Estimates for ideal, clean interfaces

Calculations on Ni₃Ge(100) (Pm-3m) on hafnium triselenide (101) (P2₁/m) with estimated r²SCAN+rVV10 (remark: this method failed a lab check: work of separation) yield an interfacial work of separation of 2.64 J/m². With estimated r²SCAN+rVV10, we obtain for bismuth niobate (100) (Pnna) on manganese(II) fluoride (101) (P4₂/mnm) an interfacial work of separation of 1.01 J/m². Calculations on P4/mmm FePt(001) on P63/mmc AuSn(10-10) with estimated r²SCAN+rVV10 yield an interfacial work of separation of 2.81 J/m². Calculations on copper diselenide (010) (Pnnm) on lanthanum phosphide (100) (Fm-3m) with estimated r²SCAN+rVV10 (remark: this method failed a lab check: work of separation) yield an interfacial work of separation of 0.81 J/m². Calculations on P21/m ZrTe3(001) on Pm-3n Nb3Te(100) with estimated r²SCAN+rVV10 yield an interfacial work of separation of 1.88 J/m². With estimated r²SCAN+rVV10, we obtain for iron monoboride (210) (Pnma) on distrontium silicide (001) (Pnma) (remark: this method failed a lab check: work of separation) an interfacial work of separation of 1.71 J/m². Calculations on Sc₃InN(100) (Pm-3m) on silver metasilicate (001) (P2₁2₁2₁) with estimated r²SCAN+rVV10 (remark: this method failed a lab check: work of separation) yield an interfacial work of separation of 2.98 J/m². Calculations on molybdenum diphosphide (010) (Cmc2₁) on dicalcium germanide (001) (Pnma) with estimated r²SCAN+rVV10 (remark: this method failed a lab check: work of separation) yield an interfacial work of separation of 1.5 J/m². Calculations on rubidium telluride (111) (Fm-3m) on cadmium chloride (0001) (R-3m) with estimated r²SCAN+rVV10 yield an interfacial work of separation of 0.18 J/m². With estimated r²SCAN+rVV10, we obtain for PtGeSe(010) (Pca2₁) on strontium pyroniobate (010) (Cmc2₁) an interfacial work of separation of 0.31 J/m². Calculations on diplatinum silicide (100) (I4/mmm) on nickel monoboride (111) (Cmcm) with estimated r²SCAN+rVV10 yield an interfacial work of separation of 2.83 J/m². With estimated r²SCAN+rVV10, we obtain for niobium nitride (001) covered by lead(001) (remark: this method has passed no lab check, and failed one on pairs that react) an interfacial work of separation of 0.95 J/m². Calculations on Fm-3m NiSi2(110) on Cc Ga2Se3(010) with estimated r²SCAN+rVV10 (remark: this method failed a lab check: work of separation) yield an interfacial work of separation of 0.85 J/m². Calculations on platinum silicide (011) (Pnma) on platinum digermanide (110) (Pnnm) with estimated r²SCAN+rVV10 yield an interfacial work of separation of 1.94 J/m². Calculations on strontium bromide (100) (P4/n) on strontium germanate (11-1) (C2/c) with estimated r²SCAN+rVV10 yield an interfacial work of separation of 1.04 J/m². Calculations on TaMoN(001) (P4/nmm) on LaRu₂(100) (Fd-3m) with estimated r²SCAN+rVV10 yield an interfacial work of separation of 2.11 J/m².